Estimated by a model fitted to DFT

With surrogate HSE06, we obtain for the nearest-neighbour pair of As substituting for Ge and the V_Si defect in SiGe, ordered as zinc blende (the real alloy is random) a binding energy in the neutral charge state of 1.79 eV. Calculations on Si substituting for N beside Ge in place of one Ga atom in wurtzite GaN (space group P63mc) with ML-predicted HSE06 yield a binding energy (positive if they attract) (Ge_Ga(+1) + Si_N(0) → Ge_Ga–Si_N(+1)) of 0.49 eV. With ML-predicted r2SCAN, we obtain for vanadium migration by the interstitial mechanism in BeO (space group P63mc) (wurtzite, charge 0) a migration barrier of 1.44 eV. With surrogate r2SCAN, we obtain for interstitial C, q = 0 in ZrO2 (space group P42/nmc) (tetragonal) a migration barrier of 1.64 eV. Calculations on the nearest-neighbour pair of one Fe atom in place of a host Ga atom and one Cu atom in place of a host Ga atom in β-Ga2O3 with surrogate HSE06 yield a binding energy at E_F = the conduction band's bottom of -0.32 eV. With ML-HSE06, we obtain for Be occupying one Si site directly beside Pt substituting for C in 3C-SiC (remark: shallow levels aren't counted) a location of ε(+1/0) above the valence band edge of 0.82 eV. Calculations on the As_O-C_i pair in α-quartz SiO2 with ML-predicted HSE06 (remark: shallow levels aren't counted) yield a (0/-1) level measured from the valence band maximum of 5.19 eV. Calculations on interstitial N with the Li interstitial as its nearest neighbour in wurtzite AlN with ML-HSE06 yield a charge-conserving binding energy for Li_i(+1) + N_i(+1) → Li_i–N_i(+2) of -0.46 eV. With surrogate HSE06, we obtain for the Si interstitial carrying total charge -2 in HfO2 (polar orthorhombic) a migration barrier of 0.95 eV. With ML-predicted HSE06, we obtain for interstitial Cu immediately neighbouring substitutional F on the O site in hexagonal La2O3 (remark: shallow levels aren't counted) a ε(+3/+2) − E_V of 1.76 eV. Calculations on a single C atom replacing B adjacent to the P-on-N substitution in h-BN (space group P63/mmc) with surrogate HSE06 yield a binding energy evaluated at the valence band's top of 0.45 eV. Calculations on C on Mg's site next to Sc on Mg's site in rock-salt MgO with ML-HSE06 (remark: shallow levels aren't counted) yield a transition level below conduction band (+1/0) of 1.47 eV. With ML-predicted r2SCAN, we obtain for the Zn_Ti-V_Ti pair carrying total charge -4 in TiO2 (space group P42/mnm) (rutile) a migration barrier of 1.76 eV. With estimated HSE06, we obtain for Se on O's site next to a vacancy of O in wurtzite ZnO a defect-pair binding energy for Se_O(0) + v_O(+2) → Se_O–v_O(+2) of 0.29 eV. Calculations on the Mg_In-Cu_i complex in bixbyite In2O3 (space group Ia-3) with surrogate HSE06 (remark: shallow levels aren't counted) yield a position of the +2/+1 level above the VBM of 0.7 eV. With estimated HSE06, we obtain for a nearest-neighbor pair of a Ni_i interstitial and Al at a Ca site in fluorite CaF2 a binding energy (positive if they attract) (Fermi level at mid-gap) of 0.3 eV. With surrogate HSE06, we obtain for a Se vacancy beside Mo substituting for Zn in zinc-blende ZnSe (space group F-43m) a complex binding energy for total charge +3 of -0.51 eV. With ML-HSE06, we obtain for interstitial Sb diffusion in GeO2 (space group P3121) (α-quartz, charge +1) a hopping barrier for long-range diffusion of 0.78 eV. Calculations on the Ag_Si-P_Si complex in silicon with ML-estimated HSE06 yield an equilibrium binding energy at the conduction band's bottom of 1.43 eV. With ML-HSE06, we obtain for the C_O-Ca_Si complex in orthorhombic Si2N2O a binding energy associated with C_O(-2) + Ca_Si(-2) → C_O–Ca_Si(-4) of -2.42 eV. With estimated HSE06, we obtain for a vacant Al site as a nearest neighbour of Fe occupying one Al site in alpha-Al2O3 (space group R-3c) (remark: shallow levels aren't counted) a transition level below conduction band (+1/0) of 7.14 eV. Calculations on the +1 state of Ti in interstitial configuration in ZnS (zinc-blende) with ML-r2SCAN yield a migration barrier of 1.39 eV. With ML-estimated HSE06, we obtain for the V_Ga-K_i complex in zinc-blende GaAs (space group F-43m) (remark: shallow levels aren't counted) a transition level for -1/-2 relative to the VBM of 0.19 eV. Calculations on interstitial Cu next to interstitial vanadium (V, which isn't a vacancy) in diamond-cubic Ge (space group Fd-3m) with ML-HSE06 hybrid DFT yield a pairing energy (isolated defects minus complex) for Cuᵢ⁺¹ + vanadiumᵢ⁰ ⇌ (Cuᵢ–vanadiumᵢ)⁺¹ of 0.44 eV. With surrogate HSE06, we obtain for the nearest-neighbour configuration of a single Sn atom replacing Si and P substituting for Si in β-Si3N4 a binding energy evaluated at the conduction band's bottom of -1.33 eV. Calculations on Ag at a W site next to Y substituting for W in tungstenite (WS2) (space group P63/mmc) with ML-HSE06 yield a binding energy associated with Ag_W(0) + Y_W(0) → Ag_W–Y_W(0) of 0.99 eV. Calculations on a nearest-neighbor pair of K on the In site and Al on the Ga site in InGaZnO4 (space group P2/m) (an ordered alloy) with ML-estimated HSE06 yield an energy released by the reaction Al_Ga(0) + K_In(-2) → Al_Ga–K_In(-2) of 0.04 eV. With estimated r2SCAN, we obtain for vacancy-mediated B_Ti (V_Ti partner) in Ti (space group P63/mmc) (hcp) an energy barrier for diffusion (excluding formation) of 1.2 eV. With ML-predicted HSE06, we obtain for Mo in place of one C atom paired with substitutional N on the C sublattice in diamond (remark: shallow levels aren't counted) a ε(+1/0) − E_V of 3.39 eV. Calculations on the Ca-on-In substitution next to Na at an interstitial site in CuAu-I ordered InGaAs2 (space group P-4m2) (an ordered alloy) with ML-HSE06 yield an equilibrium binding energy at the conduction band's bottom of 0.39 eV. With ML-estimated HSE06, we obtain for P in place of one Hf atom paired with an O_i interstitial in Hf0.5Zr0.5O2 in hafnia's polar orthorhombic form, with Hf and Zr in alternate (001) planes (remark: shallow levels aren't counted) a ε(+2/+1) − E_V of 0.85 eV. Calculations on S on the O sublattice directly beside the Cu monovacancy in cuprite Cu2O with ML-estimated HSE06 yield an association energy for S_O(0) + v_Cu(-1) → S_O–v_Cu(-1) of 0.52 eV.